Calculated results with some random noise added

approximate hybrid DFT (HSE06) predicts that a pair made of substitutional Si and substitutional Al in diamond (carbon) has a pairing energy (> 0 is attractive) for Al_C^{1-} + Si_C^{0} + 2 e⁻ → (Al_C-Si_C)^{3-} of -3.58 eV.
approximate hybrid DFT (HSE06) gives a pair made of a Nb-on-Ti substitution and a Mg-on-Ti substitution in rutile (titanium dioxide) (remark: sensitive to the host's soft mode; the host may rearrange around Mg_Ti–Nb_Ti(+1)) a pairing energy (> 0 is attractive) for Mg_Ti^{0} + Nb_Ti^{1+} → (Mg_Ti-Nb_Ti)^{1+} of 0 eV.
approximate hybrid DFT (HSE06) gives Au on Si's site next to interstitial H in diamond cubic Si [Fd-3m] a pairing energy (> 0 is attractive) for Fermi level in the middle of the gap of 1.12 eV.
approximate hybrid DFT (HSE06) gives Hf on Si's site next to interstitial Li in alpha-quartz SiO2 [P3221] a pairing energy (> 0 is attractive) for Fermi level at the valence band maximum of 0.12 eV.
approximate hybrid DFT (HSE06) gives Ga on Si's site next to Ti on Si's site in 4H-SiC [P63mc] a pairing energy (> 0 is attractive) for Fermi level at the conduction band minimum of -0.22 eV.
approximate hybrid DFT (HSE06) gives Ge on Ga's site next to Zn on Ga's site in wurtzite GaN [P63mc] a pairing energy (> 0 is attractive) for Fermi level at the valence band maximum of 0.49 eV.
approximate hybrid DFT (HSE06) gives a pair made of a N-on-O substitution and a Hf-on-Ge substitution in hexagonal germania a pairing energy (> 0 is attractive) for Hf_Ge^{0} + N_O^{1-} → (Hf_Ge-N_O)^{1-} of -0.93 eV.
approximate hybrid DFT (HSE06) predicts that a pair made of a Sr-on-Hf substitution and a Nb-on-Hf substitution in monoclinic hafnia (remark: the host may rearrange around Sr_Hf(0)) has a pairing energy (> 0 is attractive) for neutral pair from neutral constituents of 3.25 eV.